Machine-learning estimates (not calculations):

## SiB₁₄Se₆ (P4₂2₁2, #94)
ML-hybrid DFT (HSE06) results
electronic permittivity: 6.7

## BaY₂ZnTe₅ (barium yttrium zinc telluride) (P2₁, #4)
ML-hybrid DFT (HSE06) results
electronic permittivity: 7.8

## Na₂Ag₂ThS₄ (sodium silver thorium sulfide) (C2/m, #12)
ML-DFT (r2SCAN) results
electronic permittivity: 5.4

## BiMnSbO6 (P312)
ML-DFT (r2SCAN) results
electronic permittivity: 6.1

## SrCaMgAsP (Cmc21)
ML-r2SCAN and r2SCAN+rVV10 results
electronic permittivity: 7.4

## GdAsO₄ (P2₁/c, #14)
ML-DFT (r2SCAN) results
electronic permittivity by r2SCAN: 3.6

## CaNaCsI₃Br (Pnma, #62)
ML-DFT (r2SCAN) results
electronic permittivity by r2SCAN: 3.1

## AgDyO₂ (silver dysprosium oxide) (P2₁/m, #11)
ML-r2SCAN and r2SCAN+rVV10 results
electronic permittivity: 4.7

## FrCu₂NbSe₄ (francium copper niobium selenide) (P4̄2m, #111)
ML-DFT (r2SCAN) results
electronic permittivity by r2SCAN: 5.5

## ordered Li₀.₅K₀.₅VO₂F₂ (P2/c, #13)
ML-hybrid DFT (HSE06) results
electronic permittivity: 3.0

## WCr₂TiLi₃O₈ (Pmm2, #25)
ML-r2SCAN+U and HSE06 results
electronic permittivity: 5.4

## Ag₃Zr₄NaRbFr₃O₁₂ (P2₁, #4)
ML-hybrid DFT (HSE06) results
electronic permittivity: 3.7

## Pr₂B₄O₉ (C2, #5)
ML-DFT (r2SCAN) results
electronic permittivity by r2SCAN: 3.4

## Sr2Ba(SH)6 (P21/c)
ML-HSE06, on the structure from r2SCAN+U results
electronic permittivity: 3.6

## Sr₂Al₆O₁₁ (strontium aluminum oxide) (Pnnm, #58)
ML-hybrid DFT (HSE06) results
electronic permittivity: 2.8

## Al₃MgS₇ (aluminum magnesium sulfide) (P2₁, #4)
ML-r2SCAN+U and PBEsol+U results
electronic permittivity: 5.3

## KCS (P4/mmm, #123)
ML-DFT (r2SCAN) results
electronic permittivity by r2SCAN: 3.2

## Sr₈H₂IBrN₄ (P4/mbm, #127)
ML-r2SCANh results
electronic permittivity: 4.7

## C2H12FN6O3P (Cm)
ML-hybrid DFT (HSE06) results
electronic permittivity: 2.3

## TaCaTe₂N (Pmc2₁, #26)
ML-DFT (r2SCAN) results
electronic permittivity: 12

## BeTiSb2O6 (C2221)
ML-DFT (r2SCAN) results
electronic permittivity: 5.1

## Na₃SbTe₃ (R3c, #161)
ML-DFT (r2SCAN) results
electronic permittivity by r2SCAN: 7.4

## CaGd2B10O19 (C2)
ML-hybrid DFT (HSE06) results
electronic permittivity: 2.8

## YOBr (Cmmm, #65)
ML-r2SCAN+rVV10 and HSE06 results
electronic permittivity: 3.6